Properties predicted by machine learning (not first-principles results):

When Sb5Co3 in C2/m is calculated with ML-r2SCAN, the daylight transmittance of a 10 nm film is 16.2 %.

We ran ML-r2SCAN on rhombohedral intermetallic ScY₂MgBi₄ in R3̄m, #166 and found that its daylight transmittance of a 10 nm film is 33.0 %.